Properties predicted by machine learning for real and hypothetical materials (not first-principles results)

[ML-DFT-r2SCAN] amorphous Y48Si32Sc20 oxide (remark: a learned potential made the glass): predicted energy gap including band tails = 4.5 eV
[ML-DFT-r2SCAN] amorphous silicon lanthanum strontium oxide (Si₀.₄₅La₀.₃₄Sr₀.₂₁O₁.₆₂) (remark: a learned potential made the glass): predicted energy gap including band tails = 4.4 eV
[ML-DFT-r2SCAN] non-crystalline Si32.5Sc1O66.5 (remark: a learned potential made the glass): predicted energy gap including band tails = 5.2 eV
[ML-DFT-HSE06] non-crystalline silicon-selenium-sulfur (23 at.% Si, 67 at.% Se and 10 at.% S) (remark: a learned potential made the glass): predicted Eg (without band tails) = 2.7 eV
[ML-DFT-HSE06] amorphous Y38Ta33Si29 oxide (remark: a learned potential made the glass): predicted energy gap including band tails = 5.1 eV
[ML-DFT-HSE06] amorphous Sb21As9Ga70 (remark: a learned potential made the glass): predicted Eg (without band tails) = 1.6 eV
[ML-DFT-HSE06] non-crystalline Si18.4Sr11.8Mg10.6O59.2 (remark: a learned potential made the glass): predicted energy gap including band tails = 5.3 eV
[ML-r2SCAN+D3] amorphous gallium-germanium-arsenic (72 at.% Ga, 12 at.% Ge and 16 at.% As) (remark: a learned potential made the glass): predicted Eg (without band tails) = 1.6 eV